Neural-network predictions (not calculations)

[ML-r2SCAN with HSE06 band edges] strontium gallium antimonide (SrGa₂Sb₂) (P2/m, No. 10), strontium vacancy, optimal growth conditions for forming the defect (remark: further charges may be stable): defect formation enthalpy with the Fermi energy at midgap = 0.4 eV
[an ML model of the study of a defect (r2SCAN, against HSE06's band edges, with one trapped carrier's self-interaction removed)] Sc3IrO6 (R-3), Fe on Ir's site (remark: further charges may be stable): defect formation energy at mid-gap under the most favorable growth conditions = -0.7 eV
[an ML model of the study of a defect (r2SCAN, against HSE06's band edges)] sinoite (Si₂ON₂), hydrogen interstitial (remark: further charges may be stable): defect formation energy at mid-gap under the most favorable growth conditions = 2.1 eV
[ML-r2SCAN with HSE06 band edges] Al₁₁O₁₅N (P1, No. 1), nitrogen on the aluminum site, optimal growth conditions for forming the defect (remark: further charges may be stable): defect formation enthalpy with the Fermi energy at midgap = 7.5 eV
[an ML model of the study of a defect (r2SCAN+rVV10, against HSE06's band edges)] CdAg₂SiTeSe₃ (Cm, No. 8), gold interstitial (remark: further charges may be stable): defect formation energy at mid-gap under the most favorable growth conditions = 1.1 eV
[an ML model of the study of a defect (r2SCAN, against HSE06's band edges)] Ca₃Na₃IO₈ (R3̄m, No. 166), hydrogen interstitial (remark: further charges may be stable): defect formation energy at mid-gap under the most favorable growth conditions = 0.3 eV
[ML-r2SCAN+rVV10 with HSE06 band edges] zirconium beryllium selenide (Zr₃Be₂Se₈) (C2/m, No. 12), selenium vacancy, optimal growth conditions for forming the defect (remark: further charges may be stable): defect formation enthalpy with the Fermi energy at midgap = 1.0 eV
[ML-r2SCAN with HSE06 band edges] Sr3Mg3Al4S12 (P-1), N on S's site, in the growth that favours it most (remark: further charges may be stable): defect formation enthalpy with the Fermi energy at midgap = 1.4 eV
[ML-r2SCAN+rVV10 with HSE06 band edges] AgCuZnSnTe4 (I-4), N on Te's site, in the growth that favours it most (remark: further charges may be stable): defect formation enthalpy with the Fermi energy at midgap = 3.1 eV
[an ML model of the study of a defect (r2SCAN, against HSE06's band edges)] SrNdAlGeO6 (P42/m), interstitial Ga (remark: further charges may be stable): defect formation energy at mid-gap under the most favorable growth conditions = 6.0 eV
[ML-r2SCAN with HSE06 band edges] distorted perovskite HfCaS₃, ruthenium at the calcium position, optimal growth conditions for forming the defect (remark: further charges may be stable): defect formation enthalpy with the Fermi energy at midgap = 1.3 eV
[ML-r2SCAN+rVV10 with HSE06 band edges] indium aluminum antimonide (InAl₄Sb₅) (Imm2, No. 44), tin at the indium position, optimal growth conditions for forming the defect (remark: further charges may be stable): defect formation enthalpy with the Fermi energy at midgap = 0.5 eV
[ML-r2SCAN+rVV10 with HSE06 band edges] FeTl₂AlSe₂O₂ (I4̄, No. 82), aluminum on the iron site, optimal growth conditions for forming the defect (remark: further charges may be stable): defect formation enthalpy with the Fermi energy at midgap = 0.8 eV
[ML-r2SCAN with HSE06 band edges] barium aluminum oxide (BaAl₄O₇) (Pnma, No. 62), silicon at the aluminum position, optimal growth conditions for forming the defect (remark: further charges may be stable): defect formation enthalpy with the Fermi energy at midgap = -1.2 eV
[ML-r2SCAN with HSE06 band edges] W₂SrTeO₉ (P2₁, No. 4), lithium at the strontium position, optimal growth conditions for forming the defect (remark: further charges may be stable): defect formation enthalpy with the Fermi energy at midgap = 1.1 eV
[an ML model of the study of a defect (r2SCAN, against HSE06's band edges)] ZnAg₂GeTeS₃ (Cm, No. 8), molybdenum at the silver position (remark: further charges may be stable): defect formation energy at mid-gap under the most favorable growth conditions = 3.4 eV